Learned estimates of DFT results for materials that may not exist (not simulated directly).

With ML-r2SCAN+rVV10, we obtain for a (13-3)-oriented surface of SiBiP in Cc a work function φ of 4.45 eV.
Calculations on ZnAlPSe in Pmn2_1 with ML-hybrid DFT (HSE06) yield a predicted energy gap of 2.89 eV.